Estimated by a model fitted to DFT

1. PbO(001) (litharge type) with a Ca(001) overlayer: ML-predicted r2SCAN+rVV10 (remark: this method failed a lab check: a work of adhesion's change between two substrates) ideal work of separation 0.46 J/m²
2. LaAlO3(10−10) (rhombohedral perovskite type) with an Au(001) overlayer: ML-predicted r2SCAN+rVV10 (remark: this method failed a lab check: a work of adhesion's change between two substrates) ideal work of separation 0.83 J/m²
3. film of LaCu2(10-11) on BeTe(111)B: ML-predicted r2SCAN+rVV10 (remark: this method failed a lab check: work of separation) ideal work of separation 1.45 J/m²
4. film of Pt6Si5(001) on SrIn2P2(0001): ML-predicted r2SCAN+rVV10 (remark: this method failed a lab check: work of separation) ideal work of separation 2.38 J/m²
5. film of PbO(100) on Ba2PCl(0001): ML-predicted r2SCAN+rVV10 ideal work of separation 0.18 J/m²
6. film of Sc2C(0001) on NbAs(001): ML-predicted r2SCAN+rVV10 ideal work of separation 3.01 J/m²
7. film of tetragonal ZrO2(101) on ZnSe2(110): ML-predicted r2SCAN+rVV10 ideal work of separation 0.67 J/m²
8. BN(0001) (layered boron nitride structure) with a Pb(111) overlayer: ML-predicted r2SCAN+rVV10 (remark: this method failed its lab check) ideal work of separation 0.32 J/m²
9. film of Hf5Ge3(10-10) on ZnSiAs2(110): ML-predicted r2SCAN+rVV10 (remark: this method failed a lab check: work of separation) ideal work of separation 2.56 J/m²
10. Cmcm Nb2B3(010) on Pnnm Zr2Se(100): ML-predicted r2SCAN+rVV10 ideal work of separation 2.59 J/m²
11. I-42d ZnGeAs2(110) on Fd-3m Si(100): ML-predicted r2SCAN+rVV10 ideal work of separation 1.78 J/m²
12. film of PtIn2(110) on SnO2(110): ML-predicted r2SCAN+rVV10 (remark: this method failed a lab check: work of separation) ideal work of separation 1.36 J/m²
13. film of AcH2(111) on GaAs(111)A: ML-predicted r2SCAN+rVV10 (remark: this method failed a lab check: work of separation) ideal work of separation 1.51 J/m²
14. ZnAl2O4(001) (spinel type) with a RuAl(110) overlayer: ML-predicted r2SCAN+rVV10 (remark: this method failed a lab check: a work of adhesion's change between two substrates) ideal work of separation 1.16 J/m²
15. film of ZnAs(100) on MoO3(100): ML-predicted r2SCAN+rVV10 ideal work of separation 0.46 J/m²
16. P212121 BaGeO3(001) on Fdd2 Sr3P4(010): ML-predicted r2SCAN+rVV10 ideal work of separation 0.65 J/m²
17. film of Al2TiO5(010) on P2O5(100): ML-predicted r2SCAN+rVV10 ideal work of separation 0.22 J/m²
18. film of Mo(110) on Nb4O5(201): ML-predicted r2SCAN+rVV10 ideal work of separation 3.12 J/m²
19. film of VB(010) on Fe3C(010): ML-predicted r2SCAN+rVV10 ideal work of separation 5.47 J/m²
20. film of ScS(100) on NdRhO3(100): ML-predicted r2SCAN+rVV10 (remark: this method failed a lab check: work of separation) ideal work of separation 2.72 J/m²
21. film of SnSe(100) [Pnma] on K2Pt(111): ML-predicted r2SCAN+rVV10 ideal work of separation 0.64 J/m²
22. film of c-BN(110) on Cu3AsS4(010): ML-predicted r2SCAN+rVV10 ideal work of separation 0.45 J/m²
23. film of K3AuO(110) on RuP2(010): ML-predicted r2SCAN+rVV10 ideal work of separation 0.59 J/m²
24. F-43m ZnS(110) on F-43m AlSb(110): ML-predicted r2SCAN+rVV10 ideal work of separation 0.46 J/m²
25. film of CoF2(100) on CaF2(110): ML-predicted r2SCAN+rVV10 ideal work of separation 0.54 J/m²
26. film of Ti3Al(10-10) on SrO(100): ML-predicted r2SCAN+rVV10 (remark: this method failed a lab check: work of separation) ideal work of separation 1.27 J/m²
27. film of SrCuAs(0001) on hexagonal MoS2(0001): ML-predicted r2SCAN+rVV10 ideal work of separation 0.85 J/m²
28. LaInO3(100) (orthorhombic perovskite type) with a K(110) overlayer: ML-predicted r2SCAN+rVV10 (remark: this method failed a lab check: a work of adhesion's change between two substrates) ideal work of separation 0.9 J/m²
29. film of Ta(110) on RbErO2(10-14): ML-predicted r2SCAN+rVV10 (remark: this method failed a lab check: work of separation) ideal work of separation 1.37 J/m²
30. film of NiO(100) on ZnO(10-10): ML-predicted r2SCAN+rVV10 ideal work of separation 1.21 J/m²
31. P6/mmm NbB2(10-11) on Pm-3m HfRu(100): ML-predicted r2SCAN+rVV10 ideal work of separation 4.07 J/m²
32. film of Ni3N(11-21) on Li2PdO2(001): ML-predicted r2SCAN+rVV10 (remark: this method failed a lab check: work of separation) ideal work of separation 0.99 J/m²